Learned estimates of DFT results (not first-principles results):

Nb$_3$Sn on top of InP(100) by ML-r²SCAN => interface energy -0.07 J/m²
Ti$_2$AlN on top of BAs(001) by ML-r²SCAN => interface energy -0.37 J/m²